* CaMn2P2 in P-3m1: ML-r2SCAN+rVV10 and r2SCAN electron–LO-phonon coupling constant αe 0.6
* Ba3NP in P63/mmc: ML-r2SCAN and r2SCAN+rVV10 lattice contribution to the permittivity ε_latt 43
* AuBa2Pt2 in C2/c: ML-DFT-r2SCAN lowest plasma frequency ωp 2.1 eV
* Al2BaMn2O3Te5 in P1: ML-r2SCAN+rVV10 ratio of bulk modulus to shear modulus 2.2